Surrogate-model predictions

orthorhombic Y₃Ge₅(011)/cubic TlBr(110) interface by estimated r2SCAN+rVV10 (remark: this method failed a lab check: work of separation) => ideal work of separation (W_sep) 0.81 J/m2
monoclinic Ta₆S(001)/orthorhombic Nb₂C(100) interface by estimated r2SCAN+rVV10 => ideal work of separation (W_sep) 5.1 J/m2
tetragonal YSi₂(101)/orthorhombic AlInN₂(100) [wurtzite (11-20)] interface by estimated r2SCAN+rVV10 (remark: this method failed a lab check: work of separation) => ideal work of separation (W_sep) 2.42 J/m2
cubic BAs(111)B/orthorhombic BaZnOS(110) interface by estimated r2SCAN+rVV10 => ideal work of separation (W_sep) 2.12 J/m2
P4/mbm Hf3Ge2(111) on P-3m1 Sm2O2S(01-11) by estimated r2SCAN+rVV10 (remark: this method failed a lab check: work of separation) => ideal work of separation (W_sep) 1.85 J/m2
R-3 ZnPtF6(01-12) on I4/mmm Ba2PbO4(110) by estimated r2SCAN+rVV10 => ideal work of separation (W_sep) 1.12 J/m2
anti-ThCr2Si2-type Gd₂BiO₂(001)/CrB-type NiB(111) interface by estimated r2SCAN+rVV10 => ideal work of separation (W_sep) 2.59 J/m2
I4/mmm Pt2Si(100) on R-3m PdCoO2(01-12) by estimated r2SCAN+rVV10 => ideal work of separation (W_sep) 2.04 J/m2
orthorhombic SrSi₆N₈(100)/rhombohedral B(10-11) interface by estimated r2SCAN+rVV10 => ideal work of separation (W_sep) 4.89 J/m2
P-3m1 MgCl2(0001) on P-3m1 SrMg2Bi2(0001) by estimated r2SCAN+rVV10 => ideal work of separation (W_sep) 0.18 J/m2
Cmcm VB(111) on Cmcm ScGe(010) by estimated r2SCAN+rVV10 => ideal work of separation (W_sep) 2.85 J/m2
fcc Cu(110)/face-centered cubic Al(110) interface by estimated r2SCAN+rVV10 => ideal work of separation (W_sep) 3.12 J/m2
antifluorite K₂Te(110)/tetragonal CuGaSe₂(110) interface by estimated r2SCAN+rVV10 => ideal work of separation (W_sep) 0.55 J/m2
orthorhombic La₃TaO₇(110)/wurtzite-stannite Cu₂CdSiSe₄(010) interface by estimated r2SCAN+rVV10 => ideal work of separation (W_sep) 0.82 J/m2
F-43m SiC(110) on Pa-3 PtAs2(110) by estimated r2SCAN+rVV10 => ideal work of separation (W_sep) 3.25 J/m2
hexagonal GaS(0001)/orthorhombic InS(010) interface by estimated r2SCAN+rVV10 => ideal work of separation (W_sep) 0.18 J/m2